Output of a DFT surrogate for possibly hypothetical materials (not first-principles results):

non-crystalline Al0.32Ti0.29Hf0.21Si0.18O1.84 by ML-r²SCAN+rVV10 (remark: a learned potential made the glass) => average bond length d_avg 1.899 Å
non-crystalline aluminum zirconium tungsten oxynitride (Al0.44Zr0.29W0.27O1.729N0.214) by ML-r²SCAN+rVV10 (remark: a learned potential made the glass) => average bond length d_avg 1.947 Å
non-crystalline Se0.31Ge0.27Te0.26P0.16 by ML-r²SCAN+rVV10 (remark: a learned potential made the glass) => average bond length d_avg 2.466 Å
a-Ga0.56W0.23Co0.21 by ML-DFT-r2SCAN (remark: a learned potential made the glass) => average bond length d_avg 2.677 Å
amorphous Mo51Ge49 oxide by ML-r²SCAN+rVV10 (remark: a learned potential made the glass) => average bond length d_avg 1.825 Å
amorphous Zr47Fe44Hf9 oxide by ML-r²SCAN+rVV10 (remark: a learned potential made the glass) => average bond length d_avg 2.097 Å
non-crystalline Si0.51Cr0.25N0.24 (ρ = 2.716 g/cm³) by ML-r²SCAN+rVV10 (remark: a learned potential made the glass) => average bond length d_avg 2.036 Å
non-crystalline C0.69Ti0.23B0.08 (ρ = 2.400 g/cm³) by ML-r²SCAN+rVV10 (remark: a learned potential made the glass) => average bond length d_avg 1.719 Å